# Learned estimates of DFT results for known or invented materials (not first-principles results)

[ML-r2SCAN+rVV10] amorphous As6Se54Te40 (remark: a learned potential made the glass): density ρ = 5.00 g/cm3
[ML-HSE06+SOC] junction between GaAs0.75P0.25 and gallium arsenide, coherently strained to (001)-oriented In0.3125Ga0.6875As (remark: this method failed a lab check): VBM of the first layer relative to the second layer = -0.04 eV